Surrogate-model predictions

1. film of Ta(100) (Im$\bar{3}$m) on MoP(0001) (P$\bar{6}$m2): ML-r2SCAN+rVV10 separation work 5.12 J m-2